Learned estimates of DFT results for materials that may not exist (not calculations).

- Sn₃Ca₃O₄ (space group P-3m1, trigonal): ML-HSE06 predicted band gap 0.00 eV
- Al2Ga3I3O12 (space group Cmc21): ML-HSE06 predicted band gap 3.36 eV
- IrRuHfSc (space group F-43m, cubic): ML-HSE06 predicted band gap 0.00 eV
- VPb₂Br₆ (space group R-3, rhombohedral): ML-HSE06 predicted band gap 2.63 eV
- NbGd₃O₇ (space group P-1, triclinic): ML-HSE06 predicted band gap 4.35 eV
- Y₈SrBaSi₆O₂₆ (space group P3, trigonal): ML-HSE06 predicted band gap 6.51 eV
- Ta₃ScO₆ (space group P-62m, hexagonal): ML-HSE06 predicted band gap 1.64 eV
- ZrLiCsS₃ (space group Cmc2₁, orthorhombic): ML-HSE06 predicted band gap 2.44 eV